We used a machine-learned model to estimate what the named method would give for every value below; these are not calculations or measurements. Some random noise has been added.

Evaluating the binding energy (energy released when two neutral defects form a neutral pair) for the nearest-neighbour pair of the Ga-on-Ge substitution and one Fe atom in place of a host Ge atom in Ge with surrogate HSE06 gives -0.22 eV.
For reference, the surrogate HSE06 binding energy (drop in energy from two distant neutral defects to one neutral pair) for a complex of substitutional Be on the Si site and interstitial Ta at nearest-neighbour separation in SiGe, ordered as zinc blende (the real alloy is random) is 1.93 eV.
Surrogate HSE06 predicts the complex binding energy (sum of the two neutral formation energies minus that of the neutral pair) for silicon with Mg substituting for Si sitting right next to B occupying one Si site to be 0.7 eV.
We consider the nearest-neighbour pair of Ta at a site normally held by Ge and an interstitial Al atom in SiGe, ordered as zinc blende (the real alloy is random), for which the surrogate HSE06 pairing energy (isolated neutral defects minus neutral pair, positive if bound) is about 1.48 eV.
For the vacancy-dopant cluster P2V in Ge (Fd-3m) with one Zr atom in an interstitial position attached (remark: all defects neutral), the interstitial trapping energy at the surrogate HSE06 level of theory is about 3.3 eV.
With surrogate HSE06, the neutral-pair binding energy for the first-neighbour pair formed by one Ag atom in an interstitial position and an extra Co atom between lattice sites in Si (Fd-3m) is 0.7 eV.
The surrogate HSE06 value of the neutral-pair binding energy (positive when the pair is more stable than its separate neutral parts) for the first-neighbour pair formed by substitutional Pt on the Si site and an extra Li atom between lattice sites in SiGe, ordered as zinc blende (the real alloy is random) is 1.3 eV.
Question: For a single N interstitial in the first coordination shell of one S atom in place of a host Si atom in Si (remark: all defects neutral), what is the pairwise binding energy in surrogate HSE06? Answer: 1.42 eV.
